Crystal	Method	Remark	Work of separation [J/m2]
V5Si3(110)/AlN(10-10) interface	ML-r2SCAN+rVV10	this method failed a lab check	2.79